Estimated by a model fitted to DFT

monoclinic HfO2, nearest-neighbour configuration of Fe at an interstitial site and the N_O substitutional defect
functional: ML-estimated HSE06
remark: shallow levels aren't counted
-1/-3 thermodynamic level below the CBM: 0.04 eV

θ-Al2O3, complex of silicon at an aluminum site and a nitrogen interstitial
functional: ML-estimated HSE06
remark: shallow levels aren't counted
CBM-referenced depth of ε(0/-2): 0.04 eV

α-quartz SiO2 (P3221), nearest-neighbour pair of one N atom in an interstitial position and Cu at an interstitial site
functional: ML-predicted HSE06
remark: shallow levels aren't counted
transition level below conduction band (+3/+2): 7.72 eV

wurtzite GaN, Ga vacancy paired with substitutional Mo on the Ga site at nearest-neighbour distance
functional: estimated HSE06
remark: shallow levels aren't counted
-1/-2 thermodynamic level below the CBM: 0.51 eV

c-Si, single Li interstitial as a nearest neighbour of Se occupying one Si site
functional: estimated HSE06
remark: shallow levels aren't counted
charge transition level (+1/0) below the conduction band minimum: 0.05 eV

monoclinic ZrO2, Al on Zr's site next to C on Zr's site
functional: surrogate HSE06
remark: shallow levels aren't counted
ε(+2/+1) measured down from the conduction band edge: 4.58 eV

crystalline InGaZnO4, with Ga and Zn ordered in rows, Fe at a site normally held by Zn adjacent to Zn substituting for Ga
functional: ML-estimated HSE06
remark: shallow levels aren't counted
E_C − ε(+1/0): 2.49 eV

HfSiO4 (I41/amd), Se_O-Fe_i complex
functional: estimated HSE06
remark: shallow levels aren't counted
transition level below conduction band (+2/+1): 4.36 eV